crystal	theory	electron barrier height [eV]
Pb(111) on In2O3(11−20) (corundum structure)	ML-r2SCAN+rVV10 with HSE06 band edges	-0.6
Cu3Au(111) on Al2O3(11−20) (corundum structure)	ML-r2SCAN+rVV10 with HSE06 band edges	3.4